ML estimates for known or invented materials (not simulated directly):

- C₁₁H₁₁ClN₂O₆S [P1̄]: ML-r2SCAN+rVV10 G-modulus 6.2 GPa